Estimated by a model fitted to DFT

Task: estimate the ML-predicted HSE06 hybrid DFT result for migration of the vanadium interstitial in polar orthorhombic hafnium oxide (3+ charge state).
Answer: migration barrier 2.55 eV